Values estimated by a neural network:

According to ML-r2SCAN+rVV10, single-layer BiOI on a Cd(10-10) electrode has an energy per unit area to separate the interface into unrelaxed slabs of 0.3 J m⁻². According to ML-r²SCAN, LaNi2In2 [I4/mmm] has a plasma frequency ω_p of 4.7 eV. At the ML-r²SCAN level, a Li2CrO4·2H2O(101) slab [P212121] shows an ionization energy of 6.8 eV. At the ML-r2SCAN+rVV10 level, a scandium oxysulfide(101) slab [I4/mmm] shows an E_surf of 1.1 J m⁻².